crystal	symmetry	system	functional	remark	result
Ni4 Zn9 Zr11	Cmmm, orthorhombic	-	ML-r2SCAN meta-GGA	-	plasma frequency 2.21 eV
Ac2CoGaO6	P21/c	neutral O vacancy, O-rich	ML-r²SCAN+U	-	defect formation energy 4.32 eV
amorphous Cu-Ta-Ti-B alloy (15 at.% Ta, 11 at.% Ti and 9 at.% B, balance Cu)	-	-	ML-r2SCAN meta-GGA	a learned potential made the glass	density 9.70 g/cm³
In8Sn3Bi5As3	C2/m	-	ML-r²SCAN+rVV10	-	estimated band gap 0.00 eV
CdZnTe2(001) covered by HfGe	-	-	ML-r2SCAN meta-GGA	-	interface energy 0.69 J/m²
Cu1 F6 Na2	P6422, hexagonal	-	ML-r2SCAN meta-GGA	-	energy of formation -2.11 eV/atom
Ga in Ag at 750 K	-	-	ML-r2SCAN meta-GGA	-	free energy of segregation to grain boundaries -0.19 eV
As3 Co4 Cu4 F4 O16 Sb1	P-1, triclinic	-	ML-r²SCAN+U	-	bulk modulus 107 GPa